Machine-learning estimates, not calculations

Compound & Space group & System & Functional & Remark & Transition level above valence band (0/-1) [eV] \\
\hline
diamond-cubic Ge & Fd-3m & single Pd atom replacing Ge and one Sb atom in place of a host Ge atom side by side & surrogate HSE06 & shallow levels aren't counted & 0.41 \\